Estimated by a model fitted to DFT

FePt (001) [P4/mmm] deposited on LaScO3 (100) [Pnma]
functional: ML-r2SCAN+rVV10
remark: this method failed a lab check: work of separation
work of separation W_sep: 1.9 J m⁻²

Au(001) on CoSi2(110) (fluorite structure)
functional: ML-r2SCAN+rVV10
remark: this method has passed no lab check, and failed one on pairs that react
work of separation W_sep: 2.7 J m⁻²

TiO2 (112) [I4_1/amd] deposited on KH (110) [Fm-3m]
functional: ML-r2SCAN+rVV10
work of separation W_sep: 0.5 J m⁻²

Cr2AlC (0001) [P6_3/mmc] deposited on CdF2 (111) [Fm-3m]
functional: ML-r2SCAN+rVV10
remark: this method failed a lab check: work of separation
work of separation W_sep: 2.1 J m⁻²

P-6m2 MoP(0001) on Pnma SrRuO3(100)
functional: ML-r2SCAN+rVV10
work of separation W_sep: 3.1 J m⁻²

R-3 YI3(0001) on Fm-3m BaF2(111)
functional: ML-r2SCAN+rVV10
work of separation W_sep: 0.2 J m⁻²

KAlF4 (102) [P4/mbm] deposited on ZrO2 (210) [Pca2_1]
functional: ML-r2SCAN+rVV10
work of separation W_sep: 1 J m⁻²

LuPd (110) [Pm-3m] deposited on Sr4As2O (001) [I4/mmm]
functional: ML-r2SCAN+rVV10
remark: this method failed a lab check: work of separation
work of separation W_sep: 1.4 J m⁻²

Ti (0001) [P6_3/mmc] deposited on BaSe3 (100) [P-42_1m]
functional: ML-r2SCAN+rVV10
remark: this method failed a lab check: work of separation
work of separation W_sep: 3.9 J m⁻²

PdAs2 (110) [Pa-3] deposited on HfB2 (10-11) [P6/mmm]
functional: ML-r2SCAN+rVV10
work of separation W_sep: 2.4 J m⁻²

BaTiF6 (01-12) [R-3m] deposited on ZrO2 (110) [Pca2_1]
functional: ML-r2SCAN+rVV10
work of separation W_sep: 1.5 J m⁻²

K(110) on HfSi(111) (FeB structure)
functional: ML-r2SCAN+rVV10
remark: this method has passed no lab check, and failed one on pairs that react
work of separation W_sep: 0.9 J m⁻²

R-3m HgIn(11-20) on Im-3m V(100)
functional: ML-r2SCAN+rVV10
work of separation W_sep: 2.8 J m⁻²

Fm-3m ZrC(100) on Cmcm BaPd(010)
functional: ML-r2SCAN+rVV10
work of separation W_sep: 1 J m⁻²

LaBi (100) [Fm-3m] deposited on Zr3GeO8 (001) [I-42m]
functional: ML-r2SCAN+rVV10
remark: this method failed a lab check: work of separation
work of separation W_sep: 1.3 J m⁻²

P42/mnm IrO2(110) on P42/mnm TaO2(110)
functional: ML-r2SCAN+rVV10
work of separation W_sep: 2.9 J m⁻²

TiSi2 (111) [Fddd] deposited on Ta2Ni (211) [I4/mcm]
functional: ML-r2SCAN+rVV10
work of separation W_sep: 4.6 J m⁻²

HfMo2 (100) [Fd-3m] deposited on Sr4P2O (001) [I4/mmm]
functional: ML-r2SCAN+rVV10
remark: this method failed a lab check: work of separation
work of separation W_sep: 2 J m⁻²

AlTi4N3 (0001) [P6_3/mmc] deposited on ZnSe (111)A [F-43m]
functional: ML-r2SCAN+rVV10
remark: this method failed a lab check: work of separation
work of separation W_sep: 2.7 J m⁻²

BaHCl (001) [P4/nmm] deposited on SrAgP (10-12) [P6_3/mmc]
functional: ML-r2SCAN+rVV10
work of separation W_sep: 0.6 J m⁻²

PtSi (100) [Pnma] deposited on V2O5 (001) [P2_1/m]
functional: ML-r2SCAN+rVV10
remark: this method failed a lab check: work of separation
work of separation W_sep: 1.6 J m⁻²

RbTbS2 (10-14) [R-3m] deposited on PbS (110) [Fm-3m]
functional: ML-r2SCAN+rVV10
work of separation W_sep: 0.5 J m⁻²

MgO (100) [Fm-3m] deposited on CdSiAs2 (110) [I-42d]
functional: ML-r2SCAN+rVV10
work of separation W_sep: 0.3 J m⁻²

LaSe (100) [Fm-3m] deposited on Ca4Al6O13 (100) [I-43m]
functional: ML-r2SCAN+rVV10
remark: this method failed a lab check: work of separation
work of separation W_sep: 1.2 J m⁻²

HoMg (100) [Pm-3m] deposited on C (100) [Fd-3m]
functional: ML-r2SCAN+rVV10
remark: this method failed a lab check: work of separation
work of separation W_sep: 4.9 J m⁻²

TlCl (100) [Pm-3m] deposited on KCl (100) [Fm-3m]
functional: ML-r2SCAN+rVV10
work of separation W_sep: 0.2 J m⁻²

Al (111) on top of Y2SiO5 (−111) (X2 oxyorthosilicate structure)
functional: ML-r2SCAN+rVV10
remark: this method failed a lab check: a work of adhesion's change between two substrates
work of separation W_sep: 1.2 J m⁻²

CuAu3 (111) [Pm-3m] deposited on ScAl3 (100) [Pm-3m]
functional: ML-r2SCAN+rVV10
work of separation W_sep: 3 J m⁻²

Cu2SnTe3 (121) [Imm2] deposited on ThN (100) [Fm-3m]
functional: ML-r2SCAN+rVV10
work of separation W_sep: 1.6 J m⁻²

Pm-3n V3Si(100) on Fm-3m NiSi2(111)
functional: ML-r2SCAN+rVV10
work of separation W_sep: 3.7 J m⁻²

Rh (111) [Fm-3m] deposited on LaMg3 (111) [Fm-3m]
functional: ML-r2SCAN+rVV10
work of separation W_sep: 3.9 J m⁻²

AgMg (110) on top of YB-terminated YB2 (11−21) (aluminium diboride structure)
functional: ML-r2SCAN+rVV10
remark: this method has passed no lab check, and failed one on pairs that react
work of separation W_sep: 1.9 J m⁻²